# Predictions of a model fitted to DFT

With ML-r2SCAN+rVV10 with HSE06 band edges, we obtain for monoclinic Ni5Ge3 (001)/monoclinic ZrO2 (11-1) (remark: this method failed a lab check) an n-type Schottky barrier height of 1.50 eV.

With ML-r2SCAN with HSE06 band edges, we obtain for the c-BN (001)–Nb2Se interface (remark: this method failed a lab check) an n-type Schottky barrier height of 3.33 eV.

With ML-r²SCAN, we obtain for a-AlMgSiOx (Al:Mg:Si = 80:13:7) (remark: a learned potential made the glass) a formation energy per atom (ΔEf) of -3.07 eV atom⁻¹.

Calculations on the (110) surface of Mg5BSe4 (I4/m) with ML-r²SCAN yield a surface energy σ of 0.39 J/m².

With ML-r²SCAN, we obtain for Cu2 O5 Sn1 (No. 13) a r2SCAN high-frequency relative permittivity of 9.5.

Calculations on the TiAl (101)/BeO (10−10) interface with ML-r2SCAN+rVV10 with HSE06 band edges yield an n-type Schottky barrier height of 4.84 eV.

With ML-r²SCAN, we obtain for the neutral point defect V_Mg in Mg8 Mo3 (No. 12) (Mg-rich conditions) an E_f of 1.27 eV.

With ML-r2SCAN+rVV10, we obtain for Ca5Y15Bi12Sb4Se3O (C2/c) a compression modulus of 59 GPa.

With ML-r²SCAN, we obtain for the neutral point defect V_Pt in Pt2 Ta1 (No. 164) (Pt-rich conditions) an E_f of 1.94 eV.

With ML-r²SCAN, we obtain for HfH2Te (R3m) a hole effective mass mh* of 0.254 m₀.

Calculations on the Ta (110)/PbF2 (111) interface with ML-r2SCAN+rVV10 with HSE06 band edges yield an n-type Schottky barrier height of 2.26 eV.

With an ML model of the study of adsorption in HSE06 (starting from r2SCAN+rVV10's structures), we obtain for Ba4 Hf1 O10 Ti2 (150) (No. 63) an oxygen adsorption energy calculated with the HSE06 hybrid functional of 2.11 eV.